According to an ML model of a learned potential, melt-quenched amorphous Ge–As–Te–Se (8 at.% Ge, 27 at.% As, 24 at.% Te and 41 at.% Se) has a density of 4.6 g/cm3.